Estimates for ideal, clean interfaces

{"compound": "trigonal PtSe2(0001)/rhombohedral Bi2GeTe4(0001)", "method": "estimated r²SCAN+rVV10", "remark": "this method failed a lab check: work of separation", "work of separation [J/m²]": 0.29}
{"compound": "cubic RhSi(100)/tetragonal YPO4(110)", "method": "estimated r²SCAN+rVV10", "remark": "this method failed a lab check: work of separation", "work of separation [J/m²]": 0.63}
{"compound": "Pt3Sn(111)/Si-terminated caesium chloride-structured RuSi(111) interface", "method": "estimated r²SCAN+rVV10", "remark": "this method has passed no lab check, and failed one on pairs that react", "work of separation [J/m²]": 3.26}
{"compound": "orthorhombic Y3Ge4(001)/body-centered cubic W(110)", "method": "estimated r²SCAN+rVV10", "work of separation [J/m²]": 3.34}
{"compound": "I4/mmm MoSi2(110) on Fm-3m Co(111)", "method": "estimated r²SCAN+rVV10", "work of separation [J/m²]": 4.23}
{"compound": "monoclinic Sc2Si2O7(010)/ε-GaSe(0001)", "method": "estimated r²SCAN+rVV10", "work of separation [J/m²]": 0.37}
{"compound": "cubic BaMoO3(111)/rutile-type RuO2(100)", "method": "estimated r²SCAN+rVV10", "work of separation [J/m²]": 3.63}
{"compound": "orthorhombic Te2SO7(010)/TiO2(100) (P4_2/mnm)", "method": "estimated r²SCAN+rVV10", "work of separation [J/m²]": 0.32}
{"compound": "R-3m PdCoO2(01-15) on P4/mmm CuAu(001)", "method": "estimated r²SCAN+rVV10", "work of separation [J/m²]": 3.02}
{"compound": "trigonal Co2AlSi2(01-11)/tetragonal CuGaSe2(110)", "method": "estimated r²SCAN+rVV10", "remark": "this method failed a lab check: work of separation", "work of separation [J/m²]": 1.13}
{"compound": "Pm-3m NdZn(111) on Pna21 BeSiN2(010)", "method": "estimated r²SCAN+rVV10", "remark": "this method failed a lab check: work of separation", "work of separation [J/m²]": 2.11}
{"compound": "cubic NiAl(111)/antifluorite Rh2P(111)", "method": "estimated r²SCAN+rVV10", "work of separation [J/m²]": 4.36}
{"compound": "Ga(010) on LaPO4(010) (monazite structure)", "method": "estimated r²SCAN+rVV10", "remark": "this method failed a lab check: a work of adhesion's change between two substrates", "work of separation [J/m²]": 0.51}
{"compound": "P63/mmc Tc(10-10) on Fm-3m HoS(100)", "method": "estimated r²SCAN+rVV10", "work of separation [J/m²]": 2.42}
{"compound": "rhombohedral PtTe(0001)/orthorhombic Cs2Se3(110)", "method": "estimated r²SCAN+rVV10", "remark": "this method failed a lab check: work of separation", "work of separation [J/m²]": 0.38}
{"compound": "face-centered cubic Ac(100)/B1 MgO(100)", "method": "estimated r²SCAN+rVV10", "remark": "this method failed a lab check: work of separation", "work of separation [J/m²]": 0.45}
{"compound": "tetragonal HfSiS(001)/cubic Cs2SnCl6(100)", "method": "estimated r²SCAN+rVV10", "remark": "this method failed a lab check: work of separation", "work of separation [J/m²]": 0.22}
{"compound": "TiAl(101) on BaF2(110) (fluorite structure)", "method": "estimated r²SCAN+rVV10", "remark": "this method failed a lab check: a work of adhesion's change between two substrates", "work of separation [J/m²]": 0.63}
{"compound": "P63/mmc K3P(10-10) on Fd-3m Mg2GeO4(111)", "method": "estimated r²SCAN+rVV10", "work of separation [J/m²]": 1.59}
{"compound": "δ-TaNi3(100)/rhombohedral ZnGeO3(0001)", "method": "estimated r²SCAN+rVV10", "remark": "this method failed a lab check: work of separation", "work of separation [J/m²]": 1.78}
{"compound": "P63/mmc Nd(0001) on Pm-3m ZrRh3(110)", "method": "estimated r²SCAN+rVV10", "work of separation [J/m²]": 3.92}
{"compound": "cubic SrSe(100)/orthorhombic GeAsSe(001)", "method": "estimated r²SCAN+rVV10", "work of separation [J/m²]": 0.29}
{"compound": "Fm-3m TiN(100) on Pa-3 ZnSe2(100)", "method": "estimated r²SCAN+rVV10", "remark": "this method failed a lab check: work of separation", "work of separation [J/m²]": 1.09}
{"compound": "hexagonal AlN(11-20)/orthorhombic TlF(100)", "method": "estimated r²SCAN+rVV10", "work of separation [J/m²]": 0.6}